Machine-learning estimates, not calculations

{"compound": "Pt2Te3(0001) grown on sodium sulfide (111)", "method": "surrogate r2SCAN+rVV10", "remark": "this method failed a lab check: work of separation", "work of separation [J/m²]": 0.26}
{"compound": "P63/mmc Cr2AlC(0001) on Fd-3m LaPt2(111)", "method": "surrogate r2SCAN+rVV10", "work of separation [J/m²]": 3.44}
{"compound": "Fd-3m Ti2C(111) on Fm-3m CaTe(100)", "method": "surrogate r2SCAN+rVV10", "remark": "this method failed a lab check: work of separation", "work of separation [J/m²]": 1.53}
{"compound": "NbGa3(101) grown on tantalum hemicarbide (01-11)", "method": "surrogate r2SCAN+rVV10", "work of separation [J/m²]": 3.3}
{"compound": "P63/mmc Ru(10-10) on Pnma CaZrO3(010)", "method": "surrogate r2SCAN+rVV10", "remark": "this method failed a lab check: work of separation", "work of separation [J/m²]": 1.91}
{"compound": "nickel monoaluminide (110) grown on Ta3B2(111)", "method": "surrogate r2SCAN+rVV10", "work of separation [J/m²]": 3.79}
{"compound": "film of niobium(110) on MnP-type iridium monosilicide (011)", "method": "surrogate r2SCAN+rVV10", "remark": "this method has passed no lab check, and failed one on pairs that react", "work of separation [J/m²]": 4.2}
{"compound": "Gd2BiO2(101) grown on copper(110)", "method": "surrogate r2SCAN+rVV10", "work of separation [J/m²]": 1.53}